Machine-learning estimates for materials that may not exist (not calculations)

ML-r2SCAN meta-GGA run on monoclinic TcSi₂₂O₄₄(PO₄) (C2) finished: frequency of the uppermost LO branch as q → 0 = 1352 cm-1
ML-r2SCAN+rVV10 run on Hf-Al-Na-O glass (cation ratio Hf:Al:Na = 71:19:10) (remark: a learned potential made the glass) finished: avg. bond length = 2.10 Å